Y7TiGeW7O32 [P1]; ML-r2SCAN+U+rVV10; elastic shear modulus: 67 GPa